Estimated by a model fitted to DFT

Q: What does ML-r²SCAN+rVV10 give for P-43m Cu3TaTe4(100) with a Pm-3m KMnF3(100) overlayer?
A: The work of separation is 0.7 J/m².

Q: What does ML-r²SCAN+rVV10 give for Pm-3m YMg(100) on Pm-3m ZrRu(100)?
A: The work of separation is 4.2 J/m².